Surrogate-model predictions

surrogate HSE06 run on monoclinic HfO2, nearest-neighbor pair of fluorine in place of one oxygen atom and a boron atom occupying a hafnium site (remark: shallow levels aren't counted) finished: transition level above valence band (+2/+1) = 0.44 eV